Estimates, from a fitted model

Columns: ML-estimated band gap [eV]; ML-estimated melting point T_m [K]
CsPdCl2Br: 2.0 718
SrTe0.97S0.03: 3.6 2083
CuSbPbS0.81Se2.19: 1.0 823
monoclinic KEuSiO4 (No. 4): 3.2 1630
rhombohedral LuCuCa0.0075Ba0.0025O2 (No. 166): 3.8 2107
KSnAsO4: 3.8 1115
GdMg2InSe5: 2.1 1384
Cu0.68Ag0.3InO0.16Te1.84: 0.8 979
Sr2Ga2Se5: 2.4 1259
cubic La2Hf0.37Zr1.63O7 (No. 227): 4.9 2518
Ni0.4Zn0.6O: 3.3 1812
EuIn2Co4Si4: 0.27 1427
Ru0.99Mn0.01CO3: 2.3 1200
Ba4Si0.95Ge0.05As4: 1.0 1548
CaKCu2As2: 0.9 1185
Cs3P5O9: 5.7 754